Values estimated by a neural network (not simulated directly):

1. SrScNi4 (F-43m, no. 216): ML-r2SCAN meta-GGA shear modulus μ 44 GPa
2. PtCu4Zn4 (I4/mmm, no. 139): ML-r2SCAN meta-GGA shear modulus μ 44 GPa
3. interface of ZnxMg1−xSe (x = 0.375) with MgSe1−xTex (x = 0.0625) grown on Zn0.5625Cd0.4375Se(001): ML-HSE06 with spin–orbit coupling (remark: this method failed a lab check) band offset VBM(Zn0.375Mg0.625Se) − VBM(MgSe0.9375Te0.0625) 0.0 eV
4. Re(0001) on CaO(001) (rock salt structure): ML-r²SCAN+rVV10 with HSE06 band edges φBn 2.5 eV
5. Sn(100) on In2O3(0001) (corundum structure): ML-r²SCAN+rVV10 with HSE06 band edges φBn -0.5 eV
6. BaTiO3 (C2221), interstitial H: ML-HSE06 hybrid DFT (remark: further charges may be stable) (0/1+) thermodynamic transition level above the valence band edge 3.5 eV
7. single-layer palladium disulfide/silver (110) interface: ML-r²SCAN+rVV10 Wad (unrelaxed) 0.8 J m⁻²
8. single-layer WSSe (Se side down)/titanium nitride (110) interface: ML-r²SCAN+rVV10 with HSE06 band edges (remark: this method failed a lab check) φBn 0.5 eV
9. CaMg8Tc(CN2)10 (P-3m1, no. 164): ML-r2SCAN meta-GGA predicted energy gap 0.4 eV
10. Hf4ZnN2 (R-3m, no. 166): ML-r²SCAN+rVV10 shear modulus μ 98 GPa
11. amorphous lead bismuth oxide (Bi/(Pb+Bi) = 0.44): ML-r²SCAN with HSE06's shift (remark: a learned potential made the glass; this method failed a lab check) predicted optical gap E_opt from Tauc extrapolation 2.8 eV
12. Sr3SiO5 (Pnma, no. 62), (010)-oriented surface, from the bulk band edges: ML-HSE06 hybrid DFT ionization energy 3.9 eV
13. CrMn2B (Pnma, no. 62), (110)-oriented surface: ML-r2SCAN meta-GGA ΔE_H* (r2SCAN) -0.9 eV
14. amorphous Al69Sr20As11 oxide: an ML model of a learned potential ρ_mass 3.3 g cm⁻³
15. Ho4Ga2S (C2/m, no. 12): ML-r2SCAN meta-GGA (remark: 4f levels left out) predicted energy gap 0.0 eV
16. Ba3HgAl2O5Te (P2_13, no. 198): ML-r2SCAN meta-GGA average electron effective mass 1.9 m_e
17. Si2B6MoS9 (R-3m, no. 166), sulfur antisite on the boron site: ML-HSE06 hybrid DFT (remark: further charges may be stable) acceptor ionization energy (1-/0) 0.9 eV
18. single-layer tin disulfide/tantalum disulfide interface: ML-r²SCAN+rVV10 Wad (unrelaxed) 0.2 J m⁻²
19. interface of In0.1875Al0.3125Ga0.5As with silicon grown on Si(001): ML-HSE06 with spin–orbit coupling (remark: this method failed a lab check) band offset VBM(In0.1875Al0.3125Ga0.5As) − VBM(Si) 0.4 eV
20. Zn(0001) on Hf-ended HfB2(0001) (aluminium diboride structure): ML-r²SCAN+rVV10 (remark: this method failed a lab check) interface separation energy 3.4 J m⁻²
21. YNbRu2 (Cmmm, no. 65): ML-r2SCAN meta-GGA incompressibility 173 GPa
22. Li8CaMg7Ag8I32 (Pc, no. 7): ML-r²SCAN+U+rVV10 average electron effective mass 0.3 m_e
23. HfO2 (Pnma, no. 62), niobium-on-hafnium substitution: an ML model of the study of a defect (r²SCAN, against HSE06's band edges) (remark: further charges may be stable) ΔHf of the defect at EF = E_VBM + Eg/2 in its most favorable growth limit 0.6 eV
24. CdCo4VS8 (R3m, no. 160): ML-HSE06 hybrid DFT predicted energy gap 1.1 eV
25. cubic dysprosium dihydride (111)/rhombohedral GST124 (0001) stack: ML-r²SCAN+rVV10 (remark: this method failed a lab check) work of separation per unit area 0.9 J m⁻²
26. amorphous As31Ge15Se54: ML-r²SCAN with HSE06's shift (remark: a learned potential made the glass; this method failed a lab check) predicted optical gap E_opt from Tauc extrapolation 1.5 eV
27. CuGaAlF7 (Cc, no. 9): ML-r²SCAN+D4 incompressibility 50 GPa
28. crystalline Hf3Pd on top of amorphous hafnium oxide: ML-r2SCAN meta-GGA (remark: a learned potential made the glass; this method failed a lab check) effective work function 3.5 eV
29. BaMnSc2S5 (C2/m, no. 12): ML-HSE06 hybrid DFT predicted energy gap 2.1 eV
30. MnNiCu2Al4 (R-3m), (10-10) surface: an ML model of the study of adsorption in HSE06 (starting from r²SCAN's structures) OH adsorption energy (HSE06) -0.9 eV
31. interface of lead titanate with KxNa1−xTaO3 (x = 0.5) grown on NaSbO3(001): an ML model of a dielectric-dependent hybrid with spin–orbit coupling (remark: this method failed a lab check) band offset CBM(K0.5Na0.5TaO3) − CBM(PbTiO3) 0.2 eV
32. Sb4N3 (I4/mmm), (110) surface: ML-DFT (PBEsol) WF 4.1 eV